Estimated by a model fitted to DFT

rhombohedral CuAlO2 (01-12)/SrN6 (011) interface by ML-estimated r²SCAN+rVV10 -> ideal work of separation 0.67 J/m2
LaGaO3 (100)–In (101) interface by ML-estimated r²SCAN+rVV10 (remark: this method failed a lab check: a work of adhesion's change between two substrates) -> ideal work of separation 0.91 J/m2